ML estimates for materials that may not exist (not first-principles results)

1. a-Zn₀.₆Si₀.₄O₁.₀₂N₀.₂₅/ML MoTe₂: ML-r2SCAN with hybrid band edges (remark: a learned potential made the glass; this method failed a lab check) electron tunneling barrier 0.85 eV
2. a-Si₀.₆Ti₀.₄O₂/4H-SiC: ML-r2SCAN with hybrid band edges (remark: a learned potential made the glass; this method failed a lab check) electron tunneling barrier 0.88 eV
3. amorphous Si0.7Al0.3O1.13N0.48 on Si: ML-r2SCAN with hybrid band edges (remark: a learned potential made the glass; this method failed a lab check) electron tunneling barrier 2.11 eV
4. a-Zr₀.₇Al₀.₃O₀.₇₄N₀.₇₄/SiGe₃: ML-r2SCAN with hybrid band edges (remark: a learned potential made the glass; this method failed a lab check) electron tunneling barrier 1.10 eV
5. a-Si₀.₇In₀.₃N₁.₂₃/GaN: ML-r2SCAN with hybrid band edges (remark: a learned potential made the glass; this method failed a lab check) electron tunneling barrier 0.48 eV
6. amorphous Al0.5Si0.5O0.7N0.7 on Ge: ML-r2SCAN with hybrid band edges (remark: a learned potential made the glass; this method failed a lab check) electron tunneling barrier 2.87 eV
7. amorphous Ga0.6Mg0.4O1.3 on GaN: ML-r2SCAN with hybrid band edges (remark: a learned potential made the glass; this method failed a lab check) electron tunneling barrier 0.59 eV
8. a-Er₂Si₂O₇/4H-SiC: ML-r2SCAN with hybrid band edges (remark: a learned potential made the glass; this method failed a lab check; 4f levels left out) electron tunneling barrier 1.58 eV
9. amorphous NdAlO3 on 4H-SiC: ML-r2SCAN with hybrid band edges (remark: a learned potential made the glass; this method failed a lab check; 4f levels left out) electron tunneling barrier 0.67 eV
10. a-Ti₀.₆Er₀.₄O₁.₈/4H-SiC: ML-r2SCAN with hybrid band edges (remark: a learned potential made the glass; this method failed a lab check; 4f levels left out) electron tunneling barrier -0.27 eV
11. a-Dy₀.₈Ga₀.₂O₁.₅/ML MoS₂: ML-r2SCAN with hybrid band edges (remark: a learned potential made the glass; this method failed a lab check; 4f levels left out) electron tunneling barrier 3.01 eV
12. a-SbScO₃/Ga₂AsSb: ML-r2SCAN with hybrid band edges (remark: a learned potential made the glass; this method failed a lab check) electron tunneling barrier 1.62 eV